Estimated by a model fitted to DFT

| Compound | Method | Remark | Result |
|---|---|---|---|
| CrB-type TaB(010)/orthorhombic CoGe2(110) | ML-r²SCAN+rVV10 | - | work of separation (WoS) 4.76 J m-2 |
| rhombohedral trifluoride-structured AlF3(10−10) covered by Sc(0001) | ML-r²SCAN+rVV10 | this method failed a lab check: a work of adhesion's change between two substrates | interfacial cleavage energy 1.87 J m-2 |
| cubic YbHg(100)/trirutile MgSb2O6(001) | ML-r²SCAN+rVV10 | this method failed a lab check: work of separation | work of separation (WoS) 4.56 J m-2 |
| tetragonal NbP(103)/hexagonal Ti5Si3(10-10) | ML-r²SCAN+rVV10 | - | work of separation (WoS) 3.83 J m-2 |
| cubic RuAl(100)/tetragonal WSi2(001) | ML-r²SCAN+rVV10 | - | work of separation (WoS) 6.11 J m-2 |
| trigonal Ag2F(01-11)/cubic Pd3Sn(100) | ML-r²SCAN+rVV10 | - | work of separation (WoS) 2 J m-2 |
| Pm-3m NbRh3(100) on P63/mmc Cr2AlC(0001) | ML-r²SCAN+rVV10 | - | work of separation (WoS) 5.62 J m-2 |
| Ce(001) on LaScO3(100) (orthorhombic perovskite structure) | ML-r²SCAN+rVV10 | this method failed a lab check: a work of adhesion's change between two substrates | interfacial cleavage energy 1.7 J m-2 |
| P63/mmc Ti3Al(0001) on Amm2 BaTiO3(100) | ML-r²SCAN+rVV10 | this method failed a lab check: work of separation | work of separation (WoS) 2.82 J m-2 |
| hexagonal TaSi2(0001)/hexagonal MoS2(0001) | ML-r²SCAN+rVV10 | this method failed a lab check: work of separation | work of separation (WoS) 0.75 J m-2 |
| hexagonal Nb2AlC(0001)/orthorhombic Y4C5(100) | ML-r²SCAN+rVV10 | - | work of separation (WoS) 2.31 J m-2 |
| hexagonal ScB2(10-11)/orthorhombic Ca2SnO4(010) | ML-r²SCAN+rVV10 | this method failed a lab check: work of separation | work of separation (WoS) 2.64 J m-2 |